Machine-learning estimates, not calculations

Lu2Sn2O7(110) [Fd-3m] on top of KH(110) [Fm-3m] / ML-estimated r²SCAN+rVV10 / ideal work of separation: 1.26 J/m²
ScAl3(100) [Pm-3m] on top of LaSe(100) [Fm-3m] / ML-estimated r²SCAN+rVV10 / ideal work of separation: 1.3 J/m²
ThOTe(001) [P4/nmm] on top of LiF(100) [Fm-3m] / ML-estimated r²SCAN+rVV10 / ideal work of separation: 0.24 J/m²
MnIr(112) [P4/mmm] on top of CuAl(001) [C2/m] / ML-estimated r²SCAN+rVV10 / ideal work of separation: 3.72 J/m²